Calculated results with some random noise added

1. SrTiO3 (I4/mcm), interstitial Ca diffusion, tetragonal, charge +2: approximate HSE06 hopping barrier for long-range diffusion (in all three dimensions) 1.39 eV
2. monoclinic HfO2 (P21/c), Nb_Hf substitutional defect immediately neighbouring a vacancy left by a missing Hf atom: approximate HSE06 (remark: Nb_Hf–v_Hf(-4) may not be converged; Nb_Hf–v_Hf can rearrange into a lower defect; v_Hf(-4) may not be converged) energy released by the reaction Nb_Hf(0) + v_Hf(-4) → Nb_Hf–v_Hf(-4) 0.12 eV